# Properties predicted by machine learning for known or invented materials (not simulated directly)

[ML-r²SCAN] Tm2CoNiGe2 (#47): phonon-limited resistivity at 300 K = 51 μΩ cm
[ML-r²SCAN] Ta2Al3Co (#166): plasma frequency = 2.91 eV